Approximate values: calculated results with some random noise added.

For silicon/Si₁₋ₓGeₓ (x = 0.15625), (110) orientation, at the in-plane lattice constant of Si₀.₇₅Ge₀.₂₅, the hole barrier from the first layer into the second expected from approximate HSE06 + spin-orbit coupling is about 0.10 eV.
Estimated binding energy (positive if they attract) (between neutral defects) for Si on Ge's site next to Y on Ge's site in α-quartz GeO2 (P3121) (remark: Si_Ge–Y_Ge can rearrange into a lower defect; Y_Ge can rearrange into a lower defect) (approximate hybrid DFT (HSE06)): about -0.35 eV.
If you need the binding energy (positive if they attract) (F_i(0) + F_i(0) → F_i–F_i(0)) for a nearest-neighbor Fᵢ–Fᵢ pair in alpha-quartz silicon(IV) oxide (remark: the host may rearrange around F_i–F_i(0); F_i can rearrange into a lower defect), approximate hybrid DFT (HSE06) gives about 2.8 eV.
Based on approximate r2SCAN+rVV10 with HSE06 band edges, the conduction offset (film less substrate) for R-3m KLuS2(10-14) on I4mm Pb2ZrTiO6(110) [perovskite (100)] is estimated at 0.8 eV.
The work of separation for monoclinic tricalcium tungstate (001) deposited on cubic aluminum phosphide (110), according to approximate r2SCAN+rVV10, is 1.45 J/m².
Result for Hg₀.₁₈₇₅Zn₀.₈₁₂₅S₀.₅₆₂₅Se₀.₄₃₇₅/Zn₀.₅Mg₀.₅S₀.₇₅Se₀.₁₈₇₅Te₀.₀₆₂₅, (110) orientation, at the in-plane lattice constant of Zn₀.₆₂₅Cd₀.₃₇₅S, approximate HSE06 + spin-orbit coupling level, hole barrier from the first layer into the second: 0.25 eV.
Our approximate hybrid DFT (HSE06) estimate of the migration barrier (within the (0 1 -1) plane) for vacancy-assisted diffusion of substitutional Si on Zr sites in monoclinic zirconium(IV) oxide (-4 charge state) is 4.5 eV.
The approximate DFT (r2SCAN) prediction for the solute-vacancy binding energy (positive if they attract) of vacancy-assisted diffusion of substitutional Pt on Rh sites in fcc elemental rhodium is about 0.07 eV.
